{"formula": "Pm-3m Ni3Ge(100) on Pnma NiSi(001)", "xc": "ML-r2SCAN+rVV10", "remark": "this method failed a lab check", "work of separation [J m-2]": 4.72}
{"formula": "francium sodium indium bromide (Fr2NaInBr6)", "sg": "Fm-3m", "xc": "ML-r2SCAN+rVV10", "conduction-band effective mass [m_e]": 0.36}
{"formula": "GeF2(100) [P212121]/CaSnF6(11-20) [R-3] heterostructure, coincidence cell 2", "xc": "ML-r2SCAN+rVV10 with HSE06 band edges", "valence band offset E_v(GeF2) − E_v(CaSnF6) [eV]": 4.23}
{"formula": "MgEr/Ga2AsP(001) interface", "xc": "ML-r2SCAN with HSE06 band edges", "remark": "this method failed a lab check; 4f levels left out", "Schottky barrier height for electrons [eV]": 0.73}
{"formula": "N2SSc6(131) surface", "sg": "C2/m", "xc": "ML-r²SCAN", "γ_surf [J m-2]": 1.18}
{"formula": "calcium zirconium bismuth phosphide (Ca3ZrBiP30)", "sg": "Pm-3m", "xc": "ML-r2SCAN+rVV10", "plasma energy [eV]": 1.46}
{"formula": "C2CaO6Sr", "sg": "P21/m", "xc": "ML-r²SCAN", "electronic part of the relative permittivity (ε_el)": 2.72}
{"formula": "Pd8Ga2Al", "sg": "Immm", "xc": "ML-r²SCAN", "plasma energy [eV]": 4.75}
{"formula": "a-As0.2Sb0.09Se0.71", "xc": "ML-HSE06", "remark": "a learned potential made the glass", "estimated band gap (tail states excluded) [eV]": 1.92}
{"formula": "H12LaN11O4S4", "sg": "P-1", "xc": "ML-r2SCAN+rVV10", "conduction-band effective mass [m_e]": 9.7}
{"formula": "titanium rhodium nitride (Ti3RhN)", "sg": "Cmcm", "case": "(100) face", "xc": "ML-r²SCAN", "electron work function [eV]": 3.46}
{"formula": "strontium orthosilicate", "sg": "Pnma", "case": "neutral silicon vacancy, Si-rich", "xc": "ML-r²SCAN", "defect formation enthalpy ΔH_f [eV]": 13.42}
{"formula": "LiTa3Zn8 intermetallic", "sg": "P6/mmm", "xc": "ML-r2SCAN, quasi-harmonic to first order", "mean linear thermal expansion coefficient at 300 K from r2SCAN [×10⁻⁶ K⁻¹]": 12.0}
{"formula": "cesium potassium copper antimonide (Cs3K2CuSb2)", "sg": "R-3m", "xc": "ML-r2SCAN+rVV10", "κ_L (avg., isotopically pure, 300 K, r2SCAN-BTE) [W/m-K]": 0.50}
{"formula": "rubidium lithium silver sulfide (Rb2Li3Ag3S4)", "sg": "Pmn21", "xc": "ML-r²SCAN", "electronic part of the relative permittivity (ε_el)": 4.59}
{"formula": "AlFe2MnPd2Pt", "sg": "R3m", "xc": "ML-r²SCAN", "formation enthalpy [eV per atom]": -0.44}
{"formula": "Cu2CdGeTe4", "sg": "I-42m", "case": "(110) surface, from the bulk band edges", "xc": "ML-r2SCAN+rVV10", "ionization potential [eV]": 5.09}
{"formula": "amorphous Hf92La8 oxynitride with 41% N", "xc": "ML-r2SCAN+rVV10", "remark": "a learned potential made the glass", "tensile modulus [GPa]": 154}
{"formula": "Ga6Ge5MgNb3O24", "sg": "P-3c1", "xc": "ML-r²SCAN", "static dielectric constant κ": 15.8}
{"formula": "AgPd2AuO4", "sg": "Cm", "xc": "ML-r²SCAN", "B_0 [GPa]": 126}
{"formula": "La6Gd2O11", "sg": "P63/mmc", "case": "(10-10) surface", "xc": "ML-r²SCAN", "ionization potential [eV]": 3.00}
{"formula": "cesium sodium iron oxide (Cs2NaFeO3)", "sg": "Cmme", "xc": "ML-r2SCAN+U", "estimated energy band gap [eV]": 3.17}
{"formula": "CuITe2", "sg": "Pmma", "xc": "ML-r2SCAN+rVV10", "estimated energy band gap [eV]": 0.08}
{"formula": "MnCoAu5 intermetallic", "sg": "P4/mmm", "xc": "ML-r²SCAN", "plasma energy [eV]": 5.00}